Estimated by a model fitted to DFT

| Crystal | Functional | Remark | Work of separation [J m-2] |
|---|---|---|---|
| Pb (111)/CaSnO₃ (001) (orthorhombic perovskite structure) stack | ML-r2SCAN+rVV10 | this method failed a lab check: a work of adhesion's change between two substrates | 0.82 |
| Im3̄m Ir₃Ge₇ (100) grown on Fm3̄m TbTe (100) | ML-r2SCAN+rVV10 | - | 1.46 |
| Pnma Na₂S₅ (110) grown on Fd3̄m MgAl₂O₄ (110) | ML-r2SCAN+rVV10 | - | 0.77 |
| Fm3̄m PrH₂ (110) grown on Pm3̄m ScRh₃ (111) | ML-r2SCAN+rVV10 | - | 2.59 |
| Pmmn Cu₃Al (021) grown on I4/mcm CoSn₂ (100) | ML-r2SCAN+rVV10 | - | 1.83 |
| P6/mmm La₁₀Si₈O₃ (101̄0) grown on Fm3̄m PaN (100) | ML-r2SCAN+rVV10 | - | 1.89 |
| Pm-3m YAg(110) on Fm-3m SrF2(111) | ML-r2SCAN+rVV10 | this method failed a lab check: work of separation | 0.88 |
| Ir(111) on Nb2C(0001) (anti-CdI2 structure) | ML-r2SCAN+rVV10 | this method has passed no lab check, and failed one on pairs that react | 6.17 |
| R32 Ni₃Se₂ (011̄2) grown on R3̄m B₆As (101̄1) | ML-r2SCAN+rVV10 | this method failed a lab check: work of separation | 1.45 |
| Pm3̄m PdCu₃ (100) grown on R3̄c LaAlO₃ (112̄0) | ML-r2SCAN+rVV10 | this method failed a lab check: work of separation | 1.35 |
| Fm3̄m ThN (100) grown on F4̄3m AlSb (110) | ML-r2SCAN+rVV10 | this method failed a lab check: work of separation | 1.24 |
| Cmcm CaAg (001) grown on P6/mmm YSi₂ (101̄0) | ML-r2SCAN+rVV10 | - | 1.82 |
| P6₃/mmc La (0001) grown on Fm3̄m SnTe (100) | ML-r2SCAN+rVV10 | this method failed a lab check: work of separation | 1.81 |
| P3̄m1 PtSe₂ (0001) grown on I4/mcm CuAl₂ (211) | ML-r2SCAN+rVV10 | - | 0.88 |
| Pm3̄m AuZn (100) grown on Pbca HfO₂ (001) | ML-r2SCAN+rVV10 | this method failed a lab check: work of separation | 1.31 |
| Fm-3m LuS(100) on Fm-3m NdS(100) | ML-r2SCAN+rVV10 | - | 0.8 |
| Pm-3m Sr3BiN(110) on I-42d CuAlS2(110) | ML-r2SCAN+rVV10 | - | 1.14 |
| Fm-3m TiN(100) on R-3m CaCN2(01-12) | ML-r2SCAN+rVV10 | this method failed a lab check: work of separation | 0.8 |
| I41md NbAs(001) on I4/mcm Ta5Si3(110) | ML-r2SCAN+rVV10 | - | 5.37 |
| P4/mmm CuAu (001) grown on Cmc2₁ Rb₂Se₃ (010) | ML-r2SCAN+rVV10 | this method failed a lab check: work of separation | 1.28 |
| Pnma Ni2Si(101) on R-3m Bi4Te3(10-14) | ML-r2SCAN+rVV10 | this method failed a lab check: work of separation | 1.63 |
| F4̄3m GaP (111)A grown on P3̄m1 CaMg₂Sb₂ (0001) | ML-r2SCAN+rVV10 | - | 1.08 |
| CuAu (101)/Ta₃N₅ (011) (pseudobrookite structure) stack | ML-r2SCAN+rVV10 | this method failed its lab check | 1.3 |
| Pm-3m HoMg(110) on Im-3m Mo(110) | ML-r2SCAN+rVV10 | - | 3.12 |
| P3121 IrGe4(10-11) on Pm-3m YbIn(110) | ML-r2SCAN+rVV10 | - | 1.89 |
| Cmm2 V₂MoO₈ (010) grown on C2/m Y₂Si₂O₇ (010) | ML-r2SCAN+rVV10 | - | 1.13 |
| Pnma SrNbO₃ (100) grown on C2/m Pt₃Si (101̄) | ML-r2SCAN+rVV10 | - | 3.22 |
| P2₁2₁2₁ Ag₂GeO₃ (010) grown on Immm Na₂PtO₂ (011) | ML-r2SCAN+rVV10 | - | 1.02 |
| P63/mcm Zr5Al3C(10-10) on Cmcm Sr3Sn2O7(100) | ML-r2SCAN+rVV10 | this method failed a lab check: work of separation | 1.35 |
| Cmcm HfGe₂ (001) grown on Cmcm La₃TaO₇ (100) | ML-r2SCAN+rVV10 | this method failed a lab check: work of separation | 1.41 |
| P6₃/mmc Os (101̄1) grown on Fm3̄m Na₂Se (110) | ML-r2SCAN+rVV10 | this method failed a lab check: work of separation | 1.37 |
| Pm3̄m ErMg (110) grown on Pm3̄m RbCaF₃ (110) | ML-r2SCAN+rVV10 | this method failed a lab check: work of separation | 1.06 |